# Machine-learning estimates for known or invented materials (not first-principles results)

With ML-r2SCAN meta-GGA, we obtain for Na₃NdB₂O₆ [P2₁/c] an εs of 9.4. Calculations on Zr₄Ca₅Se₁₃ [I4/mmm] with ML-HSEsol yield an εs of 38.5. Calculations on MgBe2Te3 [I4/mmm] with ML-HSEsol yield an εs of 11.0. With ML-r2SCAN meta-GGA, we obtain for BiSrKTeO₆ [P2₁] an εs of 22.4. With ML-r2SCAN meta-GGA, we obtain for Ba5CaGa2O8F2 [Pm] an εs of 18.9. With ML-r2SCAN and r2SCAN+rVV10, we obtain for Pt₃Rb₂Se₄ [Fddd] an εs of 10.0. Calculations on VZn₂BiO₆ [P1̄] with ML-r2SCAN meta-GGA yield an εs of 15.6. With ML-r2SCAN+rVV10 and HSE06, we obtain for C₁₄H₂₄Cl₁₂CuO₈La₆ [Fm3̄m] an εs of 6.17. Calculations on LaY(BO3)2 [Pc] with ML-r2SCAN meta-GGA yield an εs of 14.2. With ML-r2SCAN meta-GGA, we obtain for ordered In₁.₅Al₀.₅S₃ [R3̄] an εs of 15.5. Calculations on NbFeSn₂O₆ [R3] with ML-PBEsol+U yield an εs of 36.4. Calculations on Ac2ScCF5 [Fd-3m] with ML-r2SCAN meta-GGA yield an εs of 21.8. With ML-HSE06 hybrid DFT, we obtain for BaCa2V2GeO10 [R-3] an εs of 12.5. With ML-r2SCAN+rVV10, we obtain for K₂SrCuN₆O₁₂ [Fmmm] an εs of 7.2. With ML-r2SCAN and r2SCAN+rVV10, we obtain for Cs₂GeS₄ [C2/m] an εs of 6.44. Calculations on UKS₃ [Pnma] with ML-r2SCAN and r2SCAN+rVV10 yield an εs of 18.2.